Compound  Space group  Case  Functional  Result
YPd₂Sn₂  P2₁/m, #11  -  ML-r2SCAN  absorption of a small sphere in water (400 to 700 nm) 21.9 μm²/μm³
Ca₂Mn₃Zn₁₃Ga  P4/mmm, #123  -  ML-r2SCAN  spin polarisation at Fermi level -9 %
LaGa₂O₅  Pbam, #55  at 300 K  ML-r²SCAN+U  isochoric heat capacity 2.69 MJ/(m³ K)
TiRh₄Ir  Cmmm, #65  -  ML-r2SCAN  mean sound speed 3.75 km/s
Li4SeO5  C2/c  (110) surface  ML-r2SCAN  filled surface states above valence top 0.432 eV
NaSr₂InSe₄  Cm, #8  -  ML-r²SCAN + SOC  valence spin splitting coefficient α 0.1208 eV Å
Sc5CuAg4  P3m1  -  ML-r2SCAN  elastic constant (C33) 135 GPa
KRb₃Zr₂Sb₃AsS₁₂  P3, #143  at 300 K  ML-r²SCAN+rVV10  frequency below which heat is carried (50%) 25.3 cm-1
ScFeO₃  P4mm, #99  -  ML-r²SCAN+U shifted to the HSE06 gap  refractive index at 589 nm (across c) 2.18
CuNiCr₂O₈  P1̄, #2  -  ML-r²SCAN+U+rVV10 shifted to the HSE06 gap  onset of direct absorption at 10 per μm 3.26 eV
NiTaF₆  C2/m, #12  -  ML-r²SCAN+rVV10 shifted to the HSE06 gap  birefringence at 589 nm 0.0229
LuYO3  Pnma  at 300 K  ML-r²SCAN+U  lattice thermal conductivity 2.12 W/(m K)